Surrogate-model predictions for real and hypothetical materials (not simulated directly):

Within ML-r2SCAN with HSE06 band edges, Si_O in tetragonal Zr9Si7O32 (#121) (in the growth environment that most promotes this defect) (remark: further charges may be stable) is found to have a defect formation energy with E_F halfway between the VBM and CBM of 3.25 eV.
Within ML-r2SCAN+rVV10 with HSE06 band edges, Pb_Ba in monoclinic PbSrBa2Se4 (#10) (in the growth environment that most promotes this defect) (remark: further charges may be stable) is found to have a defect formation energy with E_F halfway between the VBM and CBM of -0.01 eV.
Interstitial Pd in VS2Cl2 (P-1) (in the growth that favours it most) was studied in ML-r2SCAN+rVV10 with HSE06 band edges (remark: further charges may be stable), where its defect formation energy with E_F halfway between the VBM and CBM equals 1.60 eV.
Within ML-r2SCAN with HSE06 band edges, Ge on As's site in BeSnAsN (I212121) (in the growth that favours it most) (remark: further charges may be stable) is found to have a defect formation energy with E_F halfway between the VBM and CBM of 1.32 eV.
Within an ML model of the study of a defect (r2SCAN+rVV10, against HSE06's band edges), interstitial S in Cd2S5 (Cc) (remark: further charges may be stable) is found to have a defect formation energy (DFE) with E_F at the center of the band gap, under defect-favoring growth conditions of 0.78 eV.
Mn on Ca's site in Ca5SeS4 (C2/m) (in the growth that favours it most) was studied in ML-r2SCAN with HSE06 band edges (remark: further charges may be stable), where its defect formation energy with E_F halfway between the VBM and CBM equals 0.34 eV.
C_N in rhombohedral MgB9N (#166) (in the growth environment that most promotes this defect) was studied in ML-r2SCAN with HSE06 band edges (remark: further charges may be stable), where its defect formation energy with E_F halfway between the VBM and CBM equals 0.21 eV.
Zn on Sn's site in ZnFe2SnO6 (R3) was studied in an ML model of the study of a defect (r2SCAN, against HSE06's band edges) (remark: further charges may be stable), where its defect formation energy (DFE) with E_F at the center of the band gap, under defect-favoring growth conditions equals 1.51 eV.